At the ML-r2SCAN+rVV10 level, pyrite-type RuTe2(110) grown on orthorhombic LaYO3(110) (remark: this method failed a lab check) shows a work of separation (WoS) of 1.07 J m⁻².
At the ML-r2SCAN+rVV10 level, cubic Pd16S7(110) grown on tetragonal Ca4Sb2O(001) (remark: this method failed a lab check) shows a work of separation (WoS) of 1.81 J m⁻².
According to ML-r2SCAN+rVV10, Pnma NaMgF3(010) on Fddd RuAl2(001) (remark: this method failed a lab check) has a work of separation (WoS) of 0.75 J m⁻².
According to ML-r2SCAN+rVV10, P-3m1 CaMg2As2(0001) on P4mm BaTiO3(100) (remark: this method failed a lab check) has a work of separation (WoS) of 1.44 J m⁻².
At the ML-r2SCAN+rVV10 level, tetragonal TiAl3(112) grown on 4H SiC(10-10) (remark: this method failed a lab check) shows a work of separation (WoS) of 3.16 J m⁻².
According to ML-r2SCAN+rVV10, CsCl-type PrHg(110) grown on trigonal TiS2(0001) (remark: this method failed a lab check) has a work of separation (WoS) of 1.90 J m⁻².
According to ML-r2SCAN+rVV10, orthorhombic Ca2Si(100) grown on hexagonal MoS2(0001) (remark: this method failed a lab check) has a work of separation (WoS) of 0.72 J m⁻².
According to ML-r2SCAN+rVV10, tetragonal CuInS2(103) grown on hexagonal CuScO2(11-22), lattice match 2 (remark: this method failed a lab check) has a work of separation (WoS) of 1.55 J m⁻².
According to ML-r2SCAN+rVV10, tetragonal MgF2(110) grown on cubic ScPt(110) (remark: this method failed a lab check) has a work of separation (WoS) of 1.02 J m⁻².
At the ML-r2SCAN+rVV10 level, cubic CaS(100) grown on hexagonal NiSb(10-10) (remark: this method failed a lab check) shows a work of separation (WoS) of 0.40 J m⁻².
According to ML-r2SCAN+rVV10, C2/m CuAl(11-2) on Pn-3m Cu2O(110) (remark: this method failed a lab check) has a work of separation (WoS) of 2.64 J m⁻².
At the ML-r2SCAN+rVV10 level, fcc Ag(111) grown on loellingite FeAs2(010) (remark: this method failed a lab check) shows a work of separation (WoS) of 1.48 J m⁻².
According to ML-r2SCAN+rVV10, C49 ZrSi2(010) grown on monoclinic Al2O3(100) (remark: this method failed a lab check) has a work of separation (WoS) of 0.92 J m⁻².
According to ML-r2SCAN+rVV10, Im-3m Ta(100) on Pbam PbZrO3(001) (remark: this method failed a lab check) has a work of separation (WoS) of 2.55 J m⁻².
According to ML-r2SCAN+rVV10, cubic C(110) grown on orthorhombic AlGaN2(010) [wurtzite (10-10)] (remark: this method failed a lab check) has a work of separation (WoS) of 2.70 J m⁻².
According to ML-r2SCAN+rVV10, hexagonal Hf2S(10-12) grown on tetragonal MgF2(110) (remark: this method failed a lab check) has a work of separation (WoS) of 0.98 J m⁻².